# Properties predicted by machine learning for possibly hypothetical materials

Calculations on Ti2Ag8Ga (Immm) with ML-r²SCAN yield an absorptive part of the interband relative permittivity at 5 eV of 6.18.